Estimates from a network trained on simulations for possibly hypothetical materials.

TiNi5 (space group F-43m), (100) slab by ML-r2SCAN meta-GGA => surface energy 2.45 J/m²
TiSn2O4 (space group P42/mbc), Nb substituting for Ti (NbTi) by ML-r2SCAN with HSE06 band edges (remark: further charges may be stable) => transition level above valence band (0/-1) 1.76 eV
RhInSb2 (space group P1) by ML-r2SCAN meta-GGA => phonon-limited resistivity at 300 K 65 μΩ cm
amorphous SiO2/HfO2 with a mixed-oxide dipole layer (75% Sc, 25% Ta) by ML-r2SCAN meta-GGA (remark: a learned potential made the glass; this method failed a lab check; the HfO2 is largely crystalline) => threshold shift -0.100 V
Ti4SiN3 (space group R-3m) by ML-r2SCAN, quasi-harmonic to first order => mean linear thermal expansion at 300 K by r2SCAN 8.0 10⁻⁶/K
TaTi2N2 (space group Immm) by ML-r2SCAN meta-GGA => estimated band gap 0.00 eV
elemental silver (space group P63/mmc), dilute Sn impurity by ML-r2SCAN meta-GGA => heat of solution from its element 0.04 eV
Ta18N19 (space group C2) by ML-r2SCAN meta-GGA => formation energy -1.25 eV per atom
LaZn2In2SbTe3 (space group P4/nmm) by ML-r2SCAN meta-GGA => bulk modulus 41.5 GPa
BaAlBO4 (space group Cm) by ML-r2SCAN+U (remark: without LO-TO splitting) => highest zone-center phonon 1079 cm⁻¹
Sr2CaRh6O12 (space group Cmcm), Rh vacancy (VRh) by ML-HSE06 hybrid DFT (remark: further charges may be stable) => transition level above valence band (0/-1) 0.93 eV
S0.51As0.33Sb0.12Ge0.04 glass by ML-r2SCAN+D3 (remark: a learned potential made the glass) => formation energy -0.10 eV/atom
Na3SiAu4S5 (space group P42/nmc), at 300 K by ML-r2SCAN+rVV10 => isotopically pure lattice thermal conductivity 0.63 W/(m K)
dicobalt silicide (101) (Pnma) grown on sodium fluoride (100) (Fm-3m) by ML-r2SCAN+rVV10 (remark: this method failed a lab check) => work of separation 0.49 J/m²
HfSc5N3 (space group Pnnm), (103) slab by an ML model of the study of adsorption in HSE06+D4 (starting from r2SCAN's structures) => adsorption energy of O by HSE06+D4 -3.88 eV
La3Al2Cu3 (space group Cmcm) by ML-r2SCAN meta-GGA => shear modulus 16.2 GPa
LaYV6Fe8Rh8 (space group P-1) by ML-r2SCAN meta-GGA => estimated band gap 0.00 eV
Ni2Rh4GaAl (space group P4/mmm) by ML-r2SCAN meta-GGA => formation energy -0.49 eV per atom
barium titanate/LaAlxIn1−xO3 (x = 0.75) interface, coherently strained to (001)-oriented K0.5Ag0.5NbO3 by an ML model of a dielectric-dependent hybrid + spin-orbit coupling (remark: this method failed a lab check) => hole barrier from the first layer into the second 0.31 eV
Cu4AuGa (space group Pmmn) by ML-r2SCAN meta-GGA => plasma frequency 7.42 eV
interface between Mo3Ge and germanium(111) by ML-r2SCAN meta-GGA => interface energy 1.36 J/m²
Mg2Ta8Ga3Fe2Rh3 (space group P4mm) by ML-r2SCAN meta-GGA => shear modulus 72 GPa
La5Rh5Pt2 (space group P-1) by ML-r2SCAN meta-GGA => plasma frequency 2.45 eV
Fm-3m PtSn2(111) on I4/mmm Bi2O2Te(101) by ML-r2SCAN+rVV10 (remark: this method failed a lab check) => work of separation 0.67 J/m²